Estimates, from a fitted model

Columns: ML-estimated formation enthalpy [eV/atom]; ML-estimated average volume per atom [Å³ per atom]; ML-estimated Debye characteristic temperature [K]; ML-estimated bulk modulus [GPa]; ML-estimated point of fusion [K]
Sc2Se7Sn2, -1.05 25.7 203 33.5 1215
La5As3, -1.30 29.0 225 65 2060
cerium(IV) germanate (No. 141), -2.83 13.00 427 165 1812
P0.95Rh0.4Pt0.6, -0.69 14.81 310 212 1441
NaRbSeSnTe, -0.89 34.1 153 18.3 899
BaEu2O4, -3.32 16.28 329 110 2216
Co1.68MnGa1.32, -0.26 12.26 399 147 1396
Al3Rh, -0.67 15.03 478 138 1599
Er2S6Sr3, -2.40 25.4 282 59 1957
Mo5Na2O16, -2.00 13.54 344 47.5 964
GeTe5Tl2, -0.19 32.7 129 21.0 694
Br8GdNa3Nd2Se2, -2.01 29.8 172 26.0 956
Ce2MnO3 (No. 71), -3.14 14.88 365 123 2281
K0.2Rb0.8Cl, -2.25 35.0 177 17.0 941
CuI2 (C2/m), -0.22 31.9 130 17.3 646
Ga2O, -1.06 15.35 328 64 828